ML-r2SCAN meta-GGA gives V2Co3Ir3 [Pmmm] a maximum plasma frequency of 4.24 eV.

ML-r²SCAN+rVV10 and r²SCAN gives orthorhombic BaSr2Cd6As6 [#38] a hole polaron binding energy of 12.1 meV.

ML-r²SCAN+U+rVV10 gives MnGe2Br6 [P63/mcm] an in-plane electron effective mass m*ab of 0.41 mₑ.

ML-r²SCAN + spin-orbit coupling gives monoclinic RbYTa2O7 [#14] a spin splitting ΔCB of 0.0 meV.

ML-r2SCAN meta-GGA gives tetragonal Sc2ZrRu [#123] a 12 component of the elastic stiffness tensor in Voigt notation of 47 GPa.

ML-r2SCAN meta-GGA predicts that triclinic Y2Co(SeO4)2(TeO3)2 [#2] has a phonon contribution to the Helmholtz free energy (T = 1000 K) of -233 meV per atom.

ML-r²SCAN + spin-orbit coupling gives monoclinic TlZrF5 [#14] a spin-splitting coefficient α for conduction electrons of 0.0000 eV Å.

ML-r²SCAN+U predicts that triclinic Fe2HfMnO6 [#1] has a magnon bandwidth of 92 meV.

ML-r²SCAN+rVV10 gives monoclinic RbScBr4 [#15] a net magnetization of 0.000 Bohr magnetons per atom.

ML-r2SCAN meta-GGA gives monoclinic ZrCrB4 [#8] an imaginary part of the dielectric constant due to interband transitions at 5 eV of 10.5.

ML-r2SCAN meta-GGA predicts that tetragonal NbZn6Al [#123] has a Poisson's ratio of 0.288.

ML-r²SCAN+rVV10 gives monoclinic Ba6YGe11Ru6 [#6] an abs((N_↑ − N_↓)/(N_↑ + N_↓)) at EF of 3.6 %.

ML-r2SCAN meta-GGA gives tetragonal La6Y2ThAl3C3 [#123] a longitudinal speed of sound of 4.62 km/s.

ML-r²SCAN+rVV10 predicts that Zn (0001)/ScAl3 (100) has a work function of Zn minus that of ScAl3 of 0.07 eV.

ML-r2SCAN meta-GGA predicts that tetragonal HfPd2Ca5 [#123] has a tensile modulus of 45.6 GPa.

ML-r²SCAN shifted to the HSE06 gap gives KCa3CoO6 [P-42m] an ideal solar cell efficiency for a 0.5 μm thick absorber with direct absorption only of 21.6 %.

ML-r2SCAN meta-GGA predicts that monoclinic Sc8In3Ir6Ru6Au [#6] has a N(EF) of 0.465 per eV per atom.

ML-r2SCAN meta-GGA gives monoclinic Ti3Cu2Zn [#10] a T_lum (film thickness 10 nm) of 25.9 %.

ML-r²SCAN+rVV10 gives AuYS3 [C2] a predicted energy gap including spin-orbit interaction of 1.06 eV.

ML-r2SCAN meta-GGA predicts that CaCu6Sb4 [P-6] has a tensile modulus of 56 GPa.

ML-r²SCAN+rVV10 gives Cs3CaAu2H6 [P1] an energy separation to the next conduction band of 0.90 eV.

ML-r²SCAN+rVV10 with HSE06 band edges gives Te vacancy in SrCaTe4 [P4/nbm] (in the growth that favours it most) (remark: further charges may be stable) a formation energy E_f of the defect with charge 0 for a Fermi level at the top of the valence band of 0.97 eV.

ML-r2SCAN meta-GGA gives orthorhombic silver metaniobate (AgNbO3) [#57] a non-SOC r2SCAN band gap of 1.99 eV.

ML-r2SCAN meta-GGA gives tetragonal Si2MnP [#122] a band-gap shift per unit pressure of 1 meV/GPa.